{"formula": "Li2Co3MnO8", "sg": "C2/m", "case": "(201) surface", "xc": "an ML model of the study of adsorption in HSE06+D4 (starting from r²SCAN's structures)", "adsorption energy of H by HSE06+D4 [eV]": -2.11}
{"formula": "RhAs on AlGaN2(0001)", "xc": "ML-r²SCAN", "interface energy [J/m²]": 1.41}
{"formula": "BaLaN₃Nb₂O₃(100) surface", "sg": "Pmc2₁, orthorhombic", "xc": "ML-r²SCAN", "ionization energy [eV]": 3.21}
{"formula": "Ni3Rh3Se8", "sg": "R-3m", "case": "(10-14) surface", "xc": "ML-PBEsol", "surface energy [J/m2]": 0.77}